ML-DD-RSH-CAM predicts that an I-for-S substitution in Rb2S2 in P-62m (remark: further charges may be stable) has a transition level above valence band (+1/0) of 1.87 eV.
ML-r2SCAN+rVV10 with HSE06 band edges gives the Ag(001)–GeO2(101) (rutile structure) interface an electron barrier of 0.56 eV.
ML-r2SCAN with HSE06 band edges gives a native O interstitial in AgTaO3 in Cmcm (in the growth that favours it most) (remark: further charges may be stable) a formation energy with Fermi level in mid gap of 2.46 eV.
ML-DFT (r2SCAN) gives TiNb15N16 in Fmm2 a shear modulus of 216 GPa.
ML-DFT (r2SCAN) gives the (110) LaBeSi15Sn3Sb surface in F-43m (from the bulk band edges) an ionization energy of 4.66 eV.
ML-r2SCAN+rVV10 with HSE06 band edges gives F on S's site in Ag3TaS4 in P-43m (remark: further charges may be stable) a transition level above valence band (0/-1) of 1.88 eV.
ML-DFT (r2SCAN) gives the (121) Sr2CaPd2 surface in Immm a work function of 2.67 eV.
ML-HSE06+SOC predicts that a Mg0.125Cd0.875S/InP0.1875As0.8125 heterostructure grown on InP(001) (remark: this method failed a lab check) has an electron barrier from the first layer into the second of -0.30 eV.